Machine-learning estimates, not calculations

HfO2 (space group Pca21), As on Hf's site next to Sr on Hf's site
functional: estimated HSE06
fixed-charge binding energy (q = +1): 0.96 eV

4H-SiC, C on Si's site next to Se on Si's site
functional: ML-predicted HSE06
binding energy (positive if they attract) (Fermi level at the conduction band's bottom): 0.53 eV

monoclinic ZrO2, substitutional La on the Zr sublattice beside C in place of one Zr atom
functional: estimated HSE06
Fermi-level-dependent binding energy at the host's own trapped hole's level: 0.96 eV

wurtzite GaN, single Br atom replacing N with As on the N sublattice as its nearest neighbour
functional: ML-estimated HSE06
charge-neutral pair binding energy: 0.17 eV